Learned estimates of DFT results for real and hypothetical materials (not simulated directly)

| crystal | symmetry | case | theory | unrelaxed E_form [eV] |
|---|---|---|---|---|
| Cu2RhF6 | P42/mnm | neutral F vacancy, F-rich | ML-r²SCAN | 3.94 |
| ordered Hg0.2Cd0.8O | #160 | neutral O-site vacancy (VO), O-rich conditions | ML-r²SCAN+rVV10 | 2.16 |
| Te3Zr | #11 | neutral Zr-site vacancy (VZr), Zr-rich conditions | ML-r²SCAN+rVV10 | 5.3 |
| Ba2S4Ti | #165 | neutral S-site vacancy (VS), S-rich conditions | ML-r²SCAN | 4.08 |